Estimated by a model fitted to DFT

When a pair made of Al incorporated on the Zn sublattice and a Zn vacancy defect in cubic ZnTe in #216 is calculated with surrogate HSE06 (remark: shallow levels aren't counted), the transition level above valence band (+1/0) is 0.07 eV.
We ran surrogate HSE06 on a pair made of Ga incorporated on the O sublattice and Se incorporated on the O sublattice in bixbyite Y₂O₃ (remark: shallow levels aren't counted) and found that its transition level below conduction band (+3/+1) is 3 eV.
We ran surrogate HSE06 on a pair made of Nb incorporated on the Si sublattice and a N vacancy defect in sinoite (Si₂N₂O) (remark: shallow levels aren't counted) and found that its transition level below conduction band (+1/0) is 4.43 eV.
We ran ML-HSE06 on Te diffusing interstitially in wurtzite ZnO (doubly positive) and found that its migration barrier is 0.8 eV.
We ran ML-estimated HSE06 on a pair made of an O-on-Al antisite defect and interstitial C in sapphire (Al₂O₃) (remark: shallow levels aren't counted) and found that its transition level above valence band (-2/-3) is 5.84 eV.
We ran ML-estimated HSE06 on a pair made of N incorporated on the O sublattice and interstitial N in baddeleyite-type HfO₂ and found that its binding energy (positive if they attract) (N_O(+2) + N_i(+2) → N_O–N_i(+4)) is 0.96 eV.
When Mo diffusing interstitially in rutile TiO₂ (doubly positive) is calculated with estimated r2SCAN, the migration barrier is 1.71 eV.
We ran ML-HSE06 on a pair made of interstitial Cu and interstitial Li in diamond cubic Si in #227 and found that its binding energy (positive if they attract) (Cu_i(0) + Li_i(+1) + e⁻ → Cu_i–Li_i(0)) is 0.41 eV.
We ran estimated HSE06 on a pair made of Mg incorporated on the In sublattice and Re incorporated on the In sublattice in ZB InP and found that its binding energy (positive if they attract) (Fermi level at the conduction band's bottom) is 0.04 eV.
When S on C's site next to interstitial N in C in Fd-3m is calculated with surrogate HSE06, the binding energy (positive if they attract) (Fermi level at the conduction band's bottom) is 2.28 eV.
We ran ML-predicted HSE06 on Be on Zr's site next to Si on Zr's site in monoclinic ZrO2 in P21/c (remark: shallow levels aren't counted) and found that its transition level above valence band (-2/-3) is 5.11 eV.
When a pair made of Ag incorporated on the Si sublattice and interstitial Na in 4H-SiC is calculated with ML-estimated HSE06, the binding energy (positive if they attract) (Fermi level at the conduction band's bottom) is 2 eV.
When a pair made of Zn incorporated on the Si sublattice and interstitial Na in tetragonal HfSiO₄ in #141 is calculated with ML-predicted HSE06 (remark: shallow levels aren't counted), the transition level above valence band (+1/0) is 0.95 eV.
We ran surrogate HSE06 on a pair made of Ga incorporated on the Si sublattice and interstitial H in tetragonal ZrSiO₄ in #141 and found that its binding energy (positive if they attract) (between neutral defects) is 5.88 eV.
We ran ML-HSE06 on a pair made of C incorporated on the Al sublattice and Cu incorporated on the Al sublattice in rhombohedral LaAlO₃ in #167 and found that its binding energy (positive if they attract) (C_Al(+2) + Cu_Al(0) → C_Al–Cu_Al(+2)) is 0.54 eV.
We ran surrogate HSE06 on a pair made of Cl incorporated on the S sublattice and interstitial C in zinc-blende ZnS (remark: shallow levels aren't counted) and found that its transition level above valence band (+2/+1) is 0.45 eV.
When a pair made of La incorporated on the B sublattice and O incorporated on the N sublattice in h-BN is calculated with ML-HSE06 (remark: shallow levels aren't counted), the transition level above valence band (+1/0) is 3.66 eV.
We ran estimated HSE06 on a pair made of Fe incorporated on the Ga sublattice and interstitial vanadium in β-Ga₂O₃ (remark: shallow levels aren't counted) and found that its transition level above valence band (+3/+2) is 1.65 eV.
We ran ML-predicted HSE06 on a pair made of La incorporated on the Al sublattice and interstitial H in wurtzite AlN and found that its binding energy (positive if they attract) (between neutral defects) is 0.27 eV.
We ran ML-predicted HSE06 on a pair made of Mg incorporated on the Ge sublattice and Sn incorporated on the Ge sublattice in zinc-blende SiGe (ordered alloy structure) and found that its binding energy (positive if they attract) (Mg_Ge(0) + Sn_Ge(0) → Mg_Ge–Sn_Ge(0)) is 0.24 eV.
When Li on Si's site next to a vacancy of Si in beta-Si3N4 in P63/m is calculated with estimated HSE06 (remark: shallow levels aren't counted), the transition level above valence band (-4/-5) is 3.4 eV.
We ran ML-estimated HSE06 on a pair made of Al incorporated on the Ga sublattice and F incorporated on the As sublattice in ZB GaAs and found that its binding energy (positive if they attract) (between neutral defects) is 0.57 eV.
We ran ML-estimated HSE06 on Na on Sn's site next to interstitial Mn in α-SnO in P4/nmm (remark: shallow levels aren't counted) and found that its transition level above valence band (+2/+1) is 0.49 eV.
We ran surrogate HSE06 on a pair made of N incorporated on the O sublattice and Ti incorporated on the Sc sublattice in C-type Sc₂O₃ (remark: shallow levels aren't counted) and found that its transition level above valence band (+5/+4) is 0.99 eV.
When a pair made of Sn incorporated on the Ga sublattice and interstitial Co in zinc-blende GaSb in #216 is calculated with ML-estimated HSE06, the binding energy (positive if they attract) (Fermi level at the valence band's top) is -0.3 eV.
We ran estimated r2SCAN on Ta diffusing interstitially in wurtzite GaN (net charge +5) and found that its migration barrier is 1.83 eV.
When a pair made of Na incorporated on the In sublattice and Ta incorporated on the In sublattice in bixbyite In₂O₃ in #206 is calculated with ML-estimated HSE06, the binding energy (positive if they attract) (Na_In(-2) + Ta_In(+2) → Na_In–Ta_In(0)) is 1.81 eV.
When a pair made of Sb incorporated on the Si sublattice and interstitial K in α-quartz SiO₂ in #154 is calculated with surrogate HSE06, the binding energy (positive if they attract) (Sb_Si(-1) + K_i(-1) → Sb_Si–K_i(-2)) is 0.82 eV.
When a pair made of Ag incorporated on the Hf sublattice and La incorporated on the Zr sublattice in monoclinic HfZrO₄ in #7 (ordered alloy structure) is calculated with surrogate HSE06, the binding energy (positive if they attract) (Fermi level at the conduction band's bottom) is -0.17 eV.
When La on Ge's site next to interstitial Cl in alpha-quartz GeO2 in P3121 is calculated with estimated HSE06 (remark: shallow levels aren't counted), the transition level above valence band (0/-1) is 4.13 eV.
We ran ML-predicted r2SCAN on Ge diffusing interstitially in zinc-blende ZnSe (net charge 0) and found that its migration barrier is 0.62 eV.
When a vacancy of Zn next to interstitial O in InGaZnO4 in P2/m (an ordered alloy) is calculated with estimated HSE06, the binding energy (positive if they attract) (v_Zn(-2) + O_i(0) → v_Zn–O_i(-2)) is 0.72 eV.